# Approximate values from a learned model for real and hypothetical materials (not simulated directly)

When the ScGa₃/ZnO(10-10) metal-semiconductor junction is calculated with ML-r2SCAN with HSE06 band edges (remark: this method failed a lab check), the Schottky barrier Φ_n is -0.40 eV. We ran ML-r2SCAN+rVV10 on MnP-type NiGe(210) with an Y(0001) overlayer (remark: this method failed a lab check) and found that its work of separation (WoS) is 3.22 J/m². We ran ML-HSE06 hybrid DFT on a (1 2 1)-oriented Pd₃GeS₄ surface in P4₂/m (from the bulk band edges) and found that its valence band maximum below the vacuum level is 6.22 eV. When Y₃Mg₃Rh₂Ir in P-62m is calculated with ML-r2SCAN meta-GGA (remark: without LO-TO splitting), the highest-frequency Γ mode without LO–TO splitting is 280 cm^-1.